Surrogate-model predictions for real and hypothetical materials (not first-principles results)

Mo2ZnO7 (P2_1, #4), Co_Zn
functional: ML-HSE06
remark: further charges may be stable
transition level above valence band (0/-1): 4.54 eV

Cu2BiLaO2Se2 (P4mm, #99), Pb_Bi
functional: ML-r2SCAN with HSE06 band edges
remark: further charges may be stable
transition level above valence band (0/-1): 0.00 eV

Hf3O3N2 (Cm, #8), N_i
functional: ML-r2SCAN with HSE06 band edges
remark: further charges may be stable
transition level above valence band (0/-1): 1.79 eV

VLi6O5Cl (F-43m, #216), O_i
functional: ML-r2SCAN with HSE06 band edges
remark: further charges may be stable
transition level above valence band (0/-1): 3.44 eV

CuAlGeS4 (I-4), N on S's site
functional: ML-HSE06
remark: further charges may be stable
transition level above valence band (0/-1): 1.15 eV

SnBa2O4 (I4/mmm, #139), N_O
functional: ML-HSE06
remark: further charges may be stable
transition level above valence band (0/-1): 2.18 eV

Ba2CuO6H6 (P2_1/c, #14), K_Ba
functional: ML-r2SCAN with HSE06 band edges
remark: further charges may be stable
transition level above valence band (0/-1): 1.44 eV

Ba4MgSi2N6 (Fddd), Al on Si's site
functional: ML-HSE06
remark: further charges may be stable
transition level above valence band (0/-1): 0.51 eV

NbLaO4 (C2/c, #15), W_Nb
functional: ML-r2SCAN with HSE06 band edges
remark: further charges may be stable
transition level above valence band (0/-1): 5.00 eV

Ba3Al2F12 (Pnnm), Al on Ba's site
functional: ML-r2SCAN with HSE06 band edges
remark: further charges may be stable
transition level above valence band (0/-1): 7.76 eV

InF3 (R-3c, #167), substitutional vanadium impurity at the In site
functional: ML-r2SCAN with HSE06 band edges
remark: further charges may be stable
transition level above valence band (0/-1): 6.27 eV

Y3ONS2 (C2/m), C on N's site
functional: ML-r2SCAN with HSE06 band edges
remark: further charges may be stable
transition level above valence band (0/-1): 1.90 eV

HfSiO4 (I41/amd), Nb on Hf's site
functional: ML-r2SCAN
remark: further charges may be stable
transition level above valence band (0/-1): 5.51 eV

SnP2 (Pbam, #55), Ge_P
functional: ML-DD-RSH-CAM
remark: further charges may be stable
transition level above valence band (0/-1): 0.57 eV

LiNaO2 (Cmme, #67), Na_i
functional: ML-HSE06
remark: further charges may be stable
transition level above valence band (0/-1): 3.53 eV

TiRa2O4 (P2_1/c, #14), Al_Ti
functional: ML-r2SCAN with HSE06 band edges
remark: further charges may be stable
transition level above valence band (0/-1): 1.33 eV

W3MoB4Se11S (P-3m1), W on Mo's site
functional: ML-r2SCAN+rVV10 with HSE06 band edges
remark: further charges may be stable
transition level above valence band (0/-1): 1.59 eV

TiAl4O8 (C2/m, #12), Al_Ti
functional: ML-r2SCAN with HSE06 band edges
remark: further charges may be stable
transition level above valence band (0/-1): 1.62 eV

CdLi2SiSe3S (Cm, #8), V_S
functional: ML-r2SCAN+rVV10 with HSE06 band edges
remark: further charges may be stable
transition level above valence band (0/-1): 2.87 eV

Ca2Ge (Pnma, #62), Na_Ca
functional: ML-HSE06
remark: further charges may be stable
transition level above valence band (0/-1): 0.00 eV

YNaO2 (R-3m), Ca on Na's site
functional: ML-r2SCAN with HSE06 band edges
remark: further charges may be stable
transition level above valence band (0/-1): 5.59 eV

NbSr2N3 (C2/c, #15), Na_Sr
functional: ML-HSE06
remark: further charges may be stable
transition level above valence band (0/-1): 0.36 eV

Li2S5O16 (C2/c, #15), C_O
functional: ML-r2SCAN with HSE06 band edges
remark: further charges may be stable
transition level above valence band (0/-1): 4.20 eV

Sb2Te3 (P2_1/m, #11), V_Te
functional: ML-r2SCAN+rVV10 with HSE06 band edges
remark: further charges may be stable
transition level above valence band (0/-1): 0.16 eV

C15H13F (Cc, #9), Se_F
functional: ML-HSE06
remark: further charges may be stable
transition level above valence band (0/-1): 2.54 eV

KMnScS3 (Cmcm), K on Sc's site
functional: ML-r2SCAN with HSE06 band edges
remark: further charges may be stable
transition level above valence band (0/-1): 0.67 eV

Ni2SbN3 (P1), Ni on Sb's site
functional: ML-HSE06
remark: further charges may be stable
transition level above valence band (0/-1): 0.32 eV

Na3SbO3 (I-43m), C on Sb's site
functional: ML-r2SCAN with HSE06 band edges
remark: further charges may be stable
transition level above valence band (0/-1): 2.48 eV

Al17O21N3 (P1, #1), C_N
functional: ML-HSE06
remark: further charges may be stable
transition level above valence band (0/-1): 2.91 eV

BiNaP2Se6 (P2_1, #4), V_Se
functional: ML-HSE06
remark: further charges may be stable
transition level above valence band (0/-1): 1.88 eV

SrGa2Si2O8 (C2/c), Al on Si's site
functional: ML-r2SCAN with HSE06 band edges
remark: further charges may be stable
transition level above valence band (0/-1): 1.42 eV

Al2GaCuS5 (C2, #5), Mg_Cu
functional: ML-r2SCAN+rVV10 with HSE06 band edges
remark: further charges may be stable
transition level above valence band (0/-1): 2.69 eV